Surrogate-model predictions for real and hypothetical materials (not first-principles results)

At the ML-r2SCAN+rVV10, against HSE06's band edges level, Na at an interstitial site in PbS (lead sulfide) [Cmcm, orthorhombic] shows a defect's deepest level, from the nearer band edge of 0.13 eV.
At the ML-r2SCAN+rVV10, against HSE06's band edges level, interstitial H in Nb2TeAs3I4 [Cm] shows a defect's deepest level, from the nearer band edge of 0.5 eV.
According to ML-r2SCAN, against HSE06's band edges, a Cu antisite on the Fe site in CuFe₂SnN₄ [Pc, monoclinic] has a defect's deepest level, from the nearer band edge of 0.5 eV.
According to ML-r2SCAN, against HSE06's band edges, Si on Mg's site in MgSiSbP [I212121] has a defect's deepest level, from the nearer band edge of 0.48 eV.
At the ML-r2SCAN, against HSE06's band edges level, Pt substituting for Ru in CeThRu₄N₈ [P2/c, monoclinic] shows a defect's deepest level, from the nearer band edge of 0.46 eV.
According to ML-r2SCAN, against HSE06's band edges, Au substituting for La in LaTaO₄ (lanthanum tantalate) [Pbcn, orthorhombic] has a defect's deepest level, from the nearer band edge of 2.1 eV.
At the ML-r2SCAN, against HSE06's band edges level, Sn substituting for S in AgMgAsS₃ [P2₁3, cubic] shows a defect's deepest level, from the nearer band edge of 1.4 eV.
According to ML-r2SCAN, against HSE06's band edges, Te at an interstitial site in CdS (cadmium sulfide) [F4̄3m, cubic] has a defect's deepest level, from the nearer band edge of 0.7 eV.
At the ML-r2SCAN, against HSE06's band edges level, Sr at an interstitial site in stannite-type Cu₂HgSnS₄ shows a defect's deepest level, from the nearer band edge of 0.16 eV.
At the ML-r2SCAN, against HSE06's band edges level, K substituting for Ca in Ca₂SeS [P6̄m2, hexagonal] shows a defect's deepest level, from the nearer band edge of 0.42 eV.
At the ML-r2SCAN, against HSE06's band edges level, H at an interstitial site in BeCN₂ [I4̄m2, tetragonal] shows a defect's deepest level, from the nearer band edge of 2.2 eV.
According to ML-r2SCAN+rVV10, against HSE06's band edges, Be at an interstitial site in Al₂BiP [I4̄2d, tetragonal] has a defect's deepest level, from the nearer band edge of 0.46 eV.
According to ML-r2SCAN, against HSE06's band edges, O vacancy in Ni2ZrO4 [I-42d] has a defect's deepest level, from the nearer band edge of 1.8 eV.
At the ML-r2SCAN, against HSE06's band edges level, Te at an interstitial site in Mg₂GeO₄ (magnesium orthogermanate) [Fd3̄m, cubic] shows a defect's deepest level, from the nearer band edge of 2.1 eV.
At the ML-r2SCAN, against HSE06's band edges level, In substituting for Si in Sr₄Ca₃SiN₆ [P1̄, triclinic] shows a defect's deepest level, from the nearer band edge of 0.7 eV.
According to ML-r2SCAN+rVV10, against HSE06's band edges, Ca on S's site in Mg7GeSe2S6 [Fm-3m] has a defect's deepest level, from the nearer band edge of 0.8 eV.
At the ML-r2SCAN, against HSE06's band edges level, As on S's site in Y3CuSiS7 [P63] shows a defect's deepest level, from the nearer band edge of 0.9 eV.
At the ML-r2SCAN, against HSE06's band edges level, H at an interstitial site in LiNa₃TiTe₄ [P4̄3m, cubic] shows a defect's deepest level, from the nearer band edge of 1.2 eV.
According to ML-r2SCAN+rVV10, against HSE06's band edges, interstitial H in Sr2(O2)F2 [C2/m] has a defect's deepest level, from the nearer band edge of 2.1 eV.
According to ML-r2SCAN, against HSE06's band edges, Cu substituting for Mg in MgZn₇O₈ [P3m1, trigonal] has a defect's deepest level, from the nearer band edge of 0.9 eV.
According to ML-r2SCAN+rVV10, against HSE06's band edges, Cr substituting for In in ZnIn₂SiAs₄ [I4̄2m, tetragonal] has a defect's deepest level, from the nearer band edge of 0.43 eV.
According to ML-r2SCAN, against HSE06's band edges, Fe on In's site in InS [Pnnm] has a defect's deepest level, from the nearer band edge of 0.9 eV.
According to ML-r2SCAN, against HSE06's band edges, Sc on Hf's site in Ca2HfO4 [P42/ncm] has a defect's deepest level, from the nearer band edge of 1.2 eV.
At the ML-r2SCAN+rVV10, against HSE06's band edges level, Sn on Se's site in Cd4TeSe3 [Pmm2] shows a defect's deepest level, from the nearer band edge of 0.5 eV.
According to ML-r2SCAN+rVV10, against HSE06's band edges, interstitial Co in CuAu2TaTe4 [Pma2] has a defect's deepest level, from the nearer band edge of 0.36 eV.
According to ML-r2SCAN, against HSE06's band edges, Be substituting for B in zinc-blende boron nitride has a defect's deepest level, from the nearer band edge of 0.7 eV.
According to ML-r2SCAN+rVV10, against HSE06's band edges, Cl at an interstitial site in HgZn₃S₄ [P4̄3m, cubic] has a defect's deepest level, from the nearer band edge of 0.8 eV.
According to ML-r2SCAN+rVV10, against HSE06's band edges, H at an interstitial site in Sn₃O₂I₂ [Pnma, orthorhombic] has a defect's deepest level, from the nearer band edge of 0.8 eV.
At the ML-r2SCAN, against HSE06's band edges level, As substituting for Si in Cu₂MgSiSe₃S [Cm, monoclinic] shows a defect's deepest level, from the nearer band edge of 1.0 eV.
According to ML-r2SCAN, against HSE06's band edges, F at an interstitial site in ZrSi₂O₆ [C2/c, monoclinic] has a defect's deepest level, from the nearer band edge of 2.1 eV.
According to ML-r2SCAN, against HSE06's band edges, H at an interstitial site in Mg₃ZnB₈O₁₆ [P2, monoclinic] has a defect's deepest level, from the nearer band edge of 2.8 eV.
At the ML-r2SCAN, against HSE06's band edges level, Si substituting for Ga in Ga₇AlP₈ [F4̄3m, cubic] shows a defect's deepest level, from the nearer band edge of 0.23 eV.